To the reader: each result here is what a machine-learned model estimates the named functional would give, not a calculation or measurement. Some random noise has been added.

Within the estimated DFT-HSE06 approximation, the total neutral-cluster binding energy for the dopant-decorated vacancy CBe2V in diamond-cubic germanium takes the value about 1.3 eV.
Turning to the Au/Si(110) heterointerface hosting an extra Mo atom between lattice sites (remark: an idealized interface), the estimated DFT-r2SCAN segregation energy (minimum dopant energy over interface sites minus its energy within the semiconductor) amounts to -1.5 eV.
In estimated DFT-r2SCAN, the best-site segregation energy (interface minus semiconductor interior) associated with the Ge-on-Si substitution at the Er₂Pt/Si(001) interface (remark: an idealized interface) is 0.0 eV.
The estimated DFT-HSE06 binding energy for neutral defects (energy cost of separating the pair) for the (Zr_Ge + Ga_Ge) complex in Ge is 0.2 eV.
Result for a complex of an interstitial N atom and an interstitial Al atom in diamond-cubic Ge (#227), estimated DFT-HSE06 level, E_b for neutral defects (positive = bound): about 3.09 eV.
[estimated DFT-HSE06] The binding energy (positive if they attract) (between neutral defects) for a vacancy of Si next to Sr on Hf's site in HfSiO4 (I41/amd) is 2.1 eV.
Modelling Ag(001) in contact with In₂O₃(0001) (corundum type) across an interface containing 10.2 atoms/nm² of Mg (remark: this method failed a lab check: a work of adhesion's change between two substrates) with estimated r²SCAN+rVV10, one finds that the relaxed work of adhesion is 1.75 J/m2.
In estimated DFT-r2SCAN, the work of separation associated with a layer of Sn(100) on a substrate of matlockite-type LaOBr(001) with an amount of Cl equivalent to 0.58 ML sandwiched between them (remark: not checked against measurements) is 0.05 J/m2.
The relaxed work of adhesion for the TiAl(101)/rock salt-type CaO(001) interface after the addition of Cl impurities at 1.5e14 cm⁻² (remark: not checked against measurements), according to estimated DFT-r2SCAN, is 0.35 J/m2.
Estimated DFT-r2SCAN puts the interfacial work of separation (both surfaces relaxed, impurity retained by the one that binds it more strongly) for rutile-type SnO₂(101) coated with Ag(001), with a sheet density of 9.2e14 H atoms per cm² at the boundary (remark: not checked against measurements) at 0.3 J/m2.
This section concerns a Co-on-Ge substitution next to a Cr interstitial defect in α-quartz GeO<sub>2</sub> (No. 152), whose pair binding energy (neutral defects, positive if bound) in estimated DFT-HSE06 is 5.9 eV.
For the relaxed work of separation (cost per unit area of detaching the film, with the impurity on the more favourable face) of Mo(110) in contact with X1 oxyorthosilicate-type La₂SiO₅(1̄01) across an interface containing Ti at a coverage of 0.62 ML (remark: this method failed a lab check: a work of adhesion's change between two substrates), estimated r²SCAN+rVV10 yields 2.0 J/m2.
For a complex of substitutional S and substitutional W in Si, the estimated DFT-HSE06 binding energy of the complex (positive if bound) for neutral defects is 2.0 eV.
